Estimated by a model fitted to DFT

Compound & Method & Remark & Result \\
\hline
TbHg(100)/NbRu(110) & ML-predicted r2SCAN+rVV10 & - & work per unit area to separate the interface into two free surfaces 3.46 J/m² \\
CaSe(100)/AgGaS₂(101) & ML-predicted r2SCAN+rVV10 & - & work per unit area to separate the interface into two free surfaces 0.53 J/m² \\
Al(001)/V-terminated SrVO₃(001) (cubic perovskite type) interface & ML-predicted r2SCAN+rVV10 & this method has passed no lab check, and failed one on pairs that react & reversible work per unit area to separate the interface into two free surfaces 1.59 J/m² \\
CuAl(001)/NdGa₂(0001) & ML-predicted r2SCAN+rVV10 & - & work per unit area to separate the interface into two free surfaces 2.84 J/m² \\
t-HfO₂(001)/MgCN₂(011̄2) & ML-predicted r2SCAN+rVV10 & - & work per unit area to separate the interface into two free surfaces 0.91 J/m² \\
Cmcm ScGe(001) on P6/mmm YCu5(10-10) & ML-predicted r2SCAN+rVV10 & - & work per unit area to separate the interface into two free surfaces 2.42 J/m² \\
Fe(110)/AlSb(110) & ML-predicted r2SCAN+rVV10 & this method failed a lab check: work of separation & work per unit area to separate the interface into two free surfaces 2.25 J/m² \\
SrNb₂O₆(010)/SiC(110) [F4̄3m] & ML-predicted r2SCAN+rVV10 & - & work per unit area to separate the interface into two free surfaces 1.91 J/m² \\
NdPt₂(111)/MgAu(111) & ML-predicted r2SCAN+rVV10 & - & work per unit area to separate the interface into two free surfaces 2.52 J/m² \\
ScAlN₂(110) [wurtzite (10-10)]/BeF₂(101̄0) & ML-predicted r2SCAN+rVV10 & - & work per unit area to separate the interface into two free surfaces 1.9 J/m² \\
Pnma PtSi(011) on Pm-3m LaSn3(111) & ML-predicted r2SCAN+rVV10 & - & work per unit area to separate the interface into two free surfaces 1.88 J/m² \\
Bi(0001) on HfO2(101) (tetragonal zirconia structure) & ML-predicted r2SCAN+rVV10 & this method failed a lab check: a work of adhesion's change between two substrates & reversible work per unit area to separate the interface into two free surfaces 0.34 J/m² \\
BaMoO₄(001)/InVO₄(011) & ML-predicted r2SCAN+rVV10 & - & work per unit area to separate the interface into two free surfaces 0.95 J/m² \\
Pm-3m YB6(111) on P-3m1 MgAl2C2(0001) & ML-predicted r2SCAN+rVV10 & this method failed a lab check: work of separation & work per unit area to separate the interface into two free surfaces 1.5 J/m² \\
LaSn₃(100)/Ba₃GeO(010) & ML-predicted r2SCAN+rVV10 & this method failed a lab check: work of separation & work per unit area to separate the interface into two free surfaces 0.93 J/m² \\
Im-3m V(111) on I222 Ag2BaSnSe4(010) & ML-predicted r2SCAN+rVV10 & this method failed a lab check: work of separation & work per unit area to separate the interface into two free surfaces 2.84 J/m² \\
Cu₃Sn(100)/Th(111) & ML-predicted r2SCAN+rVV10 & - & work per unit area to separate the interface into two free surfaces 2.51 J/m² \\
Al(111)/N-terminated MoN(112̄0) (δ-MoN type) interface & ML-predicted r2SCAN+rVV10 & this method has passed no lab check, and failed one on pairs that react & reversible work per unit area to separate the interface into two free surfaces 2.02 J/m² \\
Ni₃Si(110)/BaMg₂As₂(0001) & ML-predicted r2SCAN+rVV10 & this method failed a lab check: work of separation & work per unit area to separate the interface into two free surfaces 2.33 J/m² \\
PtSb(101̄0)/Rh₂P(100) & ML-predicted r2SCAN+rVV10 & - & work per unit area to separate the interface into two free surfaces 2.67 J/m² \\
P213 RhSi(100) on F-43m BP(110) & ML-predicted r2SCAN+rVV10 & this method failed a lab check: work of separation & work per unit area to separate the interface into two free surfaces 2.04 J/m² \\
Fd-3m ScNi2(111) on Pbam Ru5Si3(100) & ML-predicted r2SCAN+rVV10 & - & work per unit area to separate the interface into two free surfaces 4.64 J/m² \\
CoPt(001)/BaSe(100) & ML-predicted r2SCAN+rVV10 & this method failed a lab check: work of separation & work per unit area to separate the interface into two free surfaces 1.31 J/m² \\
Fddd Sc2S3(001) on R-3m KLuS2(10-11) & ML-predicted r2SCAN+rVV10 & - & work per unit area to separate the interface into two free surfaces 0.49 J/m² \\